We used a machine-learned model to estimate what the named method would give for every value below; these are not calculations or measurements. Some random noise has been added.

The entry for an overlayer of Fe (110) on MgSiN2 (100) (β-NaFeO2 type) with S at 10.9 atoms per nm² at the buried interface (remark: this method failed its lab check) records the ML-r2SCAN+rVV10 relaxed work of separation (impurity left on the energetically preferred surface) as about 0.8 J/m^2.
For the Mo (110)-on-NbC (001) (rock salt type) interface carrying 5.0e14 C atoms per square centimetre (remark: this method has passed no lab check, and failed one on pairs that react), ML-r2SCAN+rVV10 gives the relaxed adhesion energy (work per area to split the interface, minimized over which surface keeps the impurity) as 3.1 J/m^2.
According to ML-r2SCAN+rVV10, the relaxed separation work for an overlayer of K (110) on Si-terminated La2SiO5 (010) (X1 oxyorthosilicate type) with Cl at 2.33 monolayer coverage at the buried interface (remark: this method failed a lab check: a work of adhesion's change between two substrates) equals about 0.4 J/m^2.
Estimated relaxed work of separation (impurity left on the energetically preferred surface) for the Sn (100)-on-MoN (0001) (δ-MoN type) interface carrying O at 0.25 monolayer coverage (remark: not checked against measurements) (ML-r2SCAN meta-GGA): 1.2 J/m^2.
Evaluating the work of separation (relaxed separated slabs minus the joined interface, per unit area, with the impurity on its preferred side) for SrF2 (110) (fluorite type) coated with Ru (0001), with 1.2e15 N atoms per square centimetre at the boundary (remark: not checked against measurements) with ML-r2SCAN meta-GGA gives 0.1 J/m^2.
In this work, the interfacial work of separation (both surfaces relaxed, impurity retained by the one that binds it more strongly) for K (110) bonded to LaB6 (111) (calcium hexaboride type) with 1.1e15 B atoms per square centimetre in between (remark: not checked against measurements) at the ML-r2SCAN meta-GGA level is about 1.28 J/m^2.
When the Cu (001)/RuB2 (110) (ruthenium diboride type) junction incorporating 1.4e15 Cl atoms per square centimetre (remark: not checked against measurements) is treated with ML-r2SCAN meta-GGA, the relaxed adhesion energy (work per area to split the interface, minimized over which surface keeps the impurity) is 1.9 J/m^2.
For Al (111) in contact with TaSi2 (11-21) (C40 type) across an interface containing N impurities at 8.7e14 cm⁻² (remark: not checked against measurements), the relaxed film-substrate work of separation expected from ML-r2SCAN meta-GGA is about 1.3 J/m^2.
System: La (111) on Hf-terminated HfB2 (0001) (aluminium diboride type) with a sheet density of 1.0e15 Cl atoms per cm² trapped beneath the film (remark: not checked against measurements); functional: ML-r2SCAN meta-GGA; relaxed interfacial work of separation: 0.5 J/m^2.
The ML-r2SCAN+rVV10 prediction for the relaxed work of separation (cost per unit area of detaching the film, with the impurity on the more favourable face) of HfGeO4 (001) (scheelite type) covered first with B at a coverage of 1.10 ML and then with Sn (100) (remark: this method failed a lab check: a work of adhesion's change between two substrates) is about 0.7 J/m^2.
According to ML-r2SCAN+rVV10, the relaxed separation energy per unit area for W (110) on WO2 (111) (tugarinovite type) with Cr at an areal density of 13.7 nm^-2 where the two meet (remark: this method has passed no lab check, and failed one on pairs that react) equals 3.4 J/m^2.
In the ML-r2SCAN meta-GGA description of the TiAl (101)/ZrO2-terminated BaZrO3 (001) (cubic perovskite type) interface with 12.5 atoms/nm² of S (remark: not checked against measurements), the relaxed work of separation is about 0.1 J/m^2.
ML-r2SCAN+rVV10 | a layer of Re (0001) on a substrate of HfO2 (101) (tetragonal zirconia structure) with 6.7e14 F atoms per square centimetre sandwiched between them (remark: this method failed a lab check: a work of adhesion's change between two substrates) | work of separation (relaxed separated slabs minus the joined interface, per unit area, with the impurity on its preferred side) | 1.6 J/m^2
The interfacial work of separation that ML-r2SCAN meta-GGA assigns to an overlayer of K (110) on GaN (10-10) (wurtzite type) with S impurities at 1.2e15 cm⁻² at the buried interface (remark: not checked against measurements) is about 0.0 J/m^2.
